Surrogate-model predictions for known or invented materials (not simulated directly)

Formula & Theory & Remark & Result \\
\hline
Al$_{0.5625}$Ga$_{0.4375}$As$_{0.375}$Sb$_{0.625}$/AlAs$_{1-x}$P$_x$ (x = 0.125) interface, coherently strained to (001)-oriented InAs & ML-HSE06 + spin-orbit coupling & this method failed a lab check & valence-band edge of Al$_{0.5625}$Ga$_{0.4375}$As$_{0.375}$Sb$_{0.625}$ above that of AlAs$_{0.875}$P$_{0.125}$ 0.50 eV \\
CdSe$_{1-x}$Te$_x$ (x = 0.6875)/Hg$_x$Cd$_{1-x}$Te (x = 0.25) interface, coherently strained to (110)-oriented CdSe$_{0.6875}$Te$_{0.3125}$ & ML-HSE06 + spin-orbit coupling & this method failed a lab check & valence-band edge of CdSe$_{0.3125}$Te$_{0.6875}$ above that of Hg$_{0.25}$Cd$_{0.75}$Te -0.37 eV \\
MgSe/GaAs interface, coherently strained to (001)-oriented ZnTe & ML-HSE06 + spin-orbit coupling & this method failed a lab check & valence-band edge of MgSe above that of GaAs -1.91 eV \\
Al$_{0.0625}$Ga$_{0.9375}$As$_{0.5625}$Sb$_{0.4375}$/AlAs$_{1-x}$Sb$_x$ (x = 0.5) interface, coherently strained to (001)-oriented AlAs$_{0.25}$Sb$_{0.75}$ & ML-HSE06 + spin-orbit coupling & this method failed a lab check & valence-band edge of Al$_{0.0625}$Ga$_{0.9375}$As$_{0.5625}$Sb$_{0.4375}$ above that of AlAs$_{0.5}$Sb$_{0.5}$ 0.46 eV \\